Predictions of a model fitted to DFT (not calculations).

ML-r2SCAN gives FeGaIrGe in #216 a log moment slope with log volume of 2.06.

ML-r2SCAN predicts that Sr₄Mn₄Co₂WO₈ in #160 has a log moment slope with log volume of 0.34.